Within ML-r2SCAN, Y3Ru3Ga [Cmcm] is found to have a stiffness matrix element C<sub>13</sub> of 91 GPa.
Within ML-r2SCAN+rVV10, Ba6 Se5 [C2/m] is found to have a stiffness matrix element C<sub>13</sub> of 23 GPa.
Cu7 Ga7 Ge1 Hf7 Pt5 [I-4] was studied in ML-r2SCAN, where its stiffness matrix element C<sub>13</sub> equals 124 GPa.
Within ML-r2SCAN, Ge1 Sn1 Ta2 Ti2 [P4mm] is found to have a stiffness matrix element C<sub>13</sub> of 102 GPa.
Within ML-r2SCAN, Al4 Ge2 Pt1 Y1 [R-3m] is found to have a stiffness matrix element C<sub>13</sub> of 53 GPa.
Ag2 Ir9 Mg1 [Fmm2] was studied in ML-r2SCAN, where its stiffness matrix element C<sub>13</sub> equals 169 GPa.
Fe3PdSe [I4/mcm] was studied in ML-r2SCAN, where its stiffness matrix element C<sub>13</sub> equals 71 GPa.
Cu1 Ga1 Ir1 Sr1 [R3m] was studied in ML-r2SCAN, where its stiffness matrix element C<sub>13</sub> equals 33 GPa.